According to ML-DFT-r2SCAN, Y<sub>2</sub>RhAg<sub>3</sub>Ge<sub>4</sub> (P-4m2) has an interband ε2 (1 eV) of 30.6. According to ML-DFT-r2SCAN, Mg<sub>2</sub>InGeAs (P2<sub>1</sub>/m) has an elastic constant (C12) of 30 GPa.